Rough figures, taken from calculations and perturbed at random.

System: Li on Zn's site next to a vacancy of In in InGaZnO4 (P2/m, an ordered alloy) (remark: Li_Zn–v_In(+1) can rearrange into a lower defect; the host may rearrange around Li_Zn–v_In(+1); a lower state of Li_Zn–v_In(+1) may be missing; Li_Zn–v_In can rearrange into a lower defect; the host may rearrange around v_In(0)); functional: approximate HSE06 hybrid DFT; pairing energy for Li_Zn^{+} + V_In^{0} ⇌ (Li_Zn–V_In)^{+} (energy cost of separating the pair): about 1.02 eV.
The approximate HSE06 hybrid DFT energy change on moving the impurity from the main interface site to a substitutional site in the silicon interior for carbon substituted for germanium or silicon at the interface of Si0.5Ge0.5 grown on Si(111) (1.95 x 10^14 cm^-2) (remark: the alloy is an ordered stand-in) is about 0.1 eV.
Next is a film of Au(111) on ZrSiO4(100) (remark: this method failed a lab check: a work of adhesion's change between two substrates), where approximate r2SCAN+rVV10 puts the work of separation at about 0.3 J/m^2.
The pairing energy for Si_Ga^{+} + V_N^{-} ⇌ (Si_Ga–V_N)^{0} (energy cost of separating the pair) obtained with approximate r2SCAN meta-GGA for Si on Ga's site next to a vacancy of N in wurtzite GaN (P63mc) is -0.5 eV.
In the case of the Au–vacancy pair moving on the W sublattice in W, the solute-vacancy binding energy (positive when binding is favorable) from approximate r2SCAN meta-GGA is about 1.0 eV.
With exchange and correlation described by approximate PBE0, the (4+/3+) transition level above the valence band for the Y_La-N_O associate in hexagonal La2O3 (P-3m1) (remark: the host may rearrange around N_O–Y_La(+4); the host may rearrange around N_O–Y_La(+3)) is about 1.8 eV.
For crystalline Ru3Ti on amorphous ZrO2 with 7 O/nm² between them (remark: a learned potential made the glass), approximate r2SCAN meta-GGA gives the work of separation with slabs frozen at the interface geometry as about 3.3 J/m^2.
If you need the dopant energy on the As lattice site in the second In0.5Al0.5As atomic layer from the interface, relative to the primary interface site for C in place of As at the interface of In0.5Al0.5As on In0.5Ga0.5As(001) (1.44×10¹⁴ per cm²), approximate HSE06 hybrid DFT gives about -0.01 eV.
In the approximate r2SCAN meta-GGA description of Mg in place of Ge or Si at the interface of Ge on Si(111) (1.95×10¹⁴ per cm²), the energy at the substitutional site in the second Ge atomic layer relative to the main interface site is 0.01 eV.
Evaluating the pairing energy for neutral pair from neutral constituents (energy cost of separating the pair) for the Y_Hf-Ti_Hf associate in monoclinic HfZrO4 (Pc, long-range-ordered alloy) with approximate HSE06 hybrid DFT gives about 0.3 eV.
For As on Si's site next to a vacancy of Si in 4H-SiC (P63mc) (remark: As_Si–v_Si(0) can rearrange into a lower defect; As_Si–v_Si can rearrange into a lower defect; v_Si can rearrange into a lower defect), the pairing energy for As_Si^{+} + V_Si^{-} ⇌ (As_Si–V_Si)^{0} (energy cost of separating the pair) expected from approximate r2SCAN meta-GGA is 0.24 eV.
Modelling monolayer InSe on Ir(100) with approximate r2SCAN+rVV10, one finds that the unrelaxed interfacial cleavage energy is about 2.5 J/m^2.
Evaluating the Em (3D) for the Ru–vacancy pair moving on the Ti sublattice in TiN (remark: The lowest form has the vacancy as far from the guest as the definition allows, so they may repel, and be kept together only by the definition) with approximate r2SCAN meta-GGA gives 3.59 eV.
For the pairing energy for neutral pair from neutral constituents (energy cost of separating the pair) for the S_C-C_Si associate in 4H-SiC (P63mc) (remark: C_Si–S_C can rearrange into a lower defect), the approximate HSE06 hybrid DFT value is about 2.10 eV.
Approximate HSE06 hybrid DFT | the V_O-Al_Y associate in C-type Y2O3 | pairing energy for neutral pair from neutral constituents (energy cost of separating the pair) | about -0.2 eV
The approximate r2SCAN meta-GGA prediction for the energy change on moving the impurity from the interior of GaAs to the interior of In0.5Ga0.5P of B incorporated on Ga or In sites at the In0.5Ga0.5P/GaAs(001) heterojunction interface (1.56 x 10^14 cm^-2) is 0.04 eV.
For a system consisting of Al migration by the vacancy mechanism in ZnO (P63mc, wurtzite, on Zn's site, paired with a vacancy of Zn, charge -1), the approximate r2SCAN meta-GGA highest transition-state energy among solute hops is 1.24 eV.
